{"formula": "Zr (0001)/SnTe (100) stack", "xc": "ML-r²SCAN+rVV10", "remark": "this method failed a lab check", "work of separation per unit area [J m⁻²]": 2.36}
{"formula": "As1 Mg1 O5 V1", "sg": "C2/c, monoclinic", "xc": "ML-r²SCAN+U", "bulk modulus B [GPa]": 130}
{"formula": "Zr5Ti5Si6", "sg": "Amm2", "xc": "ML-DFT-r2SCAN", "ΔH_f [eV per atom]": -0.85}
{"formula": "La dissolved in Ta at 900 K", "xc": "ML-DFT-r2SCAN", "GB segregation free energy [eV]": -1.30}